CrO3 [R-3c], (10-14) surface, from the bulk band edges / ML-HSE06 hybrid DFT / ionization energy 9.06 eV
BeN2 [P41212], (101) surface, from the bulk band edges / ML-r2SCAN meta-GGA / ionization energy 6.44 eV
Ba$_{3}$As$_{4}$O$_{9}$ [Fmm2], (100)-oriented surface, from the bulk band edges / ML-HSE06 hybrid DFT / ionization energy 5.51 eV
MgCrP$_{2}$O$_{7}$ [P$\bar{1}$], (01$\bar{1}$)-oriented surface, from the bulk band edges / ML-r2SCAN+U / ionization energy 5.55 eV
Mg$_{2}$Si$_{5}$N$_{8}$ [Pmn2$_{1}$], (100)-oriented surface, from the bulk band edges / ML-HSE06 hybrid DFT / ionization energy 6.44 eV
CsC$_{2}$N$_{5}$ [C2/c], (11$\bar{1}$)-oriented surface, from the bulk band edges / ML-HSE06 hybrid DFT / ionization energy 7.12 eV
Ra$_{3}$Gd$_{2}$MoO$_{9}$ [P$\bar{3}$m1], (10$\bar{1}$0)-oriented surface, from the bulk band edges / ML-r2SCAN meta-GGA / ionization energy 4.28 eV
K4SnO4 [P21/c], (101) surface, from the bulk band edges / ML-r2SCAN+rVV10 / ionization energy 3.81 eV
Cu$_{3}$VS$_{3}$Se [R3m], (11$\bar{2}$0)-oriented surface, from the bulk band edges / ML-HSE06 hybrid DFT / ionization energy 5.08 eV
DyNb3S6 [P63/mcm], (10-10) surface, from the bulk band edges / ML-HSE06 hybrid DFT (remark: 4f levels left out) / ionization energy 4.33 eV
Sr$_{2}$BaBN$_{3}$ [P4/mmm], (001)-oriented surface, from the bulk band edges / ML-r2SCAN meta-GGA / ionization energy 1.72 eV
rhombohedral GaF$_{3}$, (0001)-oriented surface, from the bulk band edges / ML-r2SCAN meta-GGA / ionization energy 11.65 eV